Approximate values from a learned model for materials that may not exist (not simulated directly):

| crystal | symmetry | theory | result |
|---|---|---|---|
| cyclotriborazane (B3H12N3) | - | ML-r2SCAN+rVV10 and r2SCAN | strongest infrared line wavenumber 2433 cm⁻¹ |
| AlAsO5Sr | C2/c | ML-HSE | predicted minimum direct band gap 4.8 eV |
| dysprosium oxytelluride | P4/mnc | ML-r²SCAN | volume 19 Å^3/atom |
| Cs2AgInI6 | I4/mmm | ML-HSEsol | crystal density 5.1 g/cm^3 |